Estimates, from a fitted model

Columns: ML-estimated band gap E_g [eV]; ML-estimated thermal conductivity λ [W m⁻¹ K⁻¹]; ML-estimated melting point [K]
Ba0.97V0.03Te: 2.8, 2.8, 1918
MnCr2S3.6O0.4: 1.5, 3.6, 1725
MoS1.77Se0.23: 1.8, 35, 1519
Ag3NbS4: 2.4, 1.1, 1146
Tm2Ge2Te4Se: 0.62, 0.70, 1284
Na3InAs1.8Cd0.2 (#14): 1.0, 1.1, 974
YN0.94O0.06 (#225): 1.9, 10, 2896
CdAl2Se0.08S3.92 (#227): 3.5, 2.5, 1459
Zn(BiS2)2: 1.4, 0.9, 1040
Zn2W3O8: 1.8, 4.8, 1635
C0.94O0.06: 1.8, 67, 1655
GeS0.5O0.5: 1.9, 2.5, 865
Sn(InSe2)2: 1.1, 0.68, 1016
CdHgTe2S4O20: 3.5, 1.7, 833
CaTa2Fe2O9: 2.2, 2.8, 1766
LuY(FeO3)2: 1.8, 4.2, 1972